Surrogate-model predictions (not calculations):

ML-r2SCAN+U predicts that the AgCoF₅ (4 0 1) surface in C2/m, #12 (from the bulk band edges) has an ionization potential of 8.7 eV.

ML-r²SCAN gives the HfGa₃/InP (110) metal-semiconductor junction a γ_int of 0.8 J/m^2.